Estimated by a model fitted to DFT

| crystal | method | remark | work of separation [J m-2] |
|---|---|---|---|
| trigonal GeO2(10-11) with a cubic FeCo(110) overlayer | ML-estimated r2SCAN+rVV10 | this method failed a lab check: work of separation | 2.1 |
| SnSe(010) (Cmcm) with a cubic ZnGa2O4(100) overlayer | ML-estimated r2SCAN+rVV10 | - | 0.9 |
| B1 KI(110) with a fcc Pt(100) overlayer | ML-estimated r2SCAN+rVV10 | this method failed a lab check: work of separation | 0.9 |
| cubic V3Si(110) with a hexagonal TaB2(0001) overlayer | ML-estimated r2SCAN+rVV10 | - | 5.7 |
| Cmcm VB(001) on P4/mmm MnPt(101) | ML-estimated r2SCAN+rVV10 | - | 4.2 |
| cubic YSe(100) with a trigonal HfTe2(0001) overlayer | ML-estimated r2SCAN+rVV10 | - | 0.7 |
| P2/c InTaO4(010) on P21/c TaON(100) | ML-estimated r2SCAN+rVV10 | - | 2 |
| cubic C(100) with a rhombohedral NaYS2(10-14) overlayer | ML-estimated r2SCAN+rVV10 | - | 0.8 |
| Pm-3m ScPt3(110) on Pm-3m YPt3(100) | ML-estimated r2SCAN+rVV10 | - | 4.2 |
| P-3m1 Sb2Te(0001) on P4/nmm ZrSiSe(001) | ML-estimated r2SCAN+rVV10 | - | 0.3 |
| cubic CeO2(111) with a cubic VH2(110) overlayer | ML-estimated r2SCAN+rVV10 | this method failed a lab check: work of separation | 2 |
| α-B6O(01-12) with a rosiaite-type PbSb2O6(10-11) overlayer | ML-estimated r2SCAN+rVV10 | - | 3 |
| orthorhombic BaH2(001) with a fcc Au(100) overlayer | ML-estimated r2SCAN+rVV10 | this method failed a lab check: work of separation | 1.3 |
| rhombohedral RbDyO2(10-14) with a hexagonal MnAs(10-10) overlayer | ML-estimated r2SCAN+rVV10 | this method failed a lab check: work of separation | 0.5 |
| cubic SrTiO3(100) with a cubic ZrMo2(100) overlayer | ML-estimated r2SCAN+rVV10 | this method failed a lab check: work of separation | 3 |
| fcc Pd(111) with a C40 NbGe2(0001) overlayer | ML-estimated r2SCAN+rVV10 | - | 4.1 |
| perovskite SrBiO3(010) with a cubic RuAl(110) overlayer | ML-estimated r2SCAN+rVV10 | this method failed a lab check: work of separation | 3 |
| delafossite PtCoO2(01-12) with a tetragonal Zr2Ni(101) overlayer | ML-estimated r2SCAN+rVV10 | - | 4.2 |
| ZrO2-terminated BaZrO3(001) covered by NiAl(110) | ML-estimated r2SCAN+rVV10 | this method failed a lab check: a work of adhesion's change between two substrates | 1.3 |
| cubic C(111) with a trigonal CaCd2P2(10-11) overlayer | ML-estimated r2SCAN+rVV10 | - | 2.1 |
| Ca-terminated CaZrO3(010) covered by Pt(001) | ML-estimated r2SCAN+rVV10 | this method failed a lab check: a work of adhesion's change between two substrates | 1.6 |
| orthorhombic MgGeN2(100) with an α-Th(100) overlayer | ML-estimated r2SCAN+rVV10 | this method failed a lab check: work of separation | 2.4 |
| β-Mo2N(001) with a CrB-type NiB(010) overlayer | ML-estimated r2SCAN+rVV10 | - | 4.1 |
| cubic Co2MnGa(111) with a hexagonal WB2(0001) overlayer | ML-estimated r2SCAN+rVV10 | - | 5.4 |
| P6/mmm ScB2(0001) on Fm-3m K2SiF6(111) | ML-estimated r2SCAN+rVV10 | this method failed a lab check: work of separation | 0.3 |
| P-6m2 WC(10-10) on P6422 TaSi2(10-11) | ML-estimated r2SCAN+rVV10 | - | 4.2 |
| cubic YB12(100) with a monoclinic Ni3Sn4(100) overlayer | ML-estimated r2SCAN+rVV10 | - | 2.6 |
| Pm-3m YZn(110) on Pnma Co2Si(100) | ML-estimated r2SCAN+rVV10 | - | 3.8 |
| orthorhombic Al2TiO5(010) with a rhombohedral Ni3S2(01-12) overlayer | ML-estimated r2SCAN+rVV10 | this method failed a lab check: work of separation | 1 |
| trigonal HfS2(0001) with a hexagonal ScB2(10-11) overlayer | ML-estimated r2SCAN+rVV10 | this method failed a lab check: work of separation | 0.8 |
| orthorhombic Ca2Si(011) with an orthorhombic Gd3NbO7(100) overlayer | ML-estimated r2SCAN+rVV10 | - | 1.9 |
| P-62m Pt2Ge(10-10) on Pnma Na2S5(011) | ML-estimated r2SCAN+rVV10 | this method failed a lab check: work of separation | 1 |